These calculated values have been blurred a little, so none is exact

Calculations on Zn on Ga's site next to interstitial H in wurtzite GaN (space group P63mc) with approximate HSE yield an E$_{b}$ (neutral defects, isolated defects minus complex) of 4.05 eV.
Calculations on substitutional aluminum neighboring substitutional indium in Si with approximate HSE yield an E$_{b}$ (neutral defects, isolated defects minus complex) of 0.73 eV.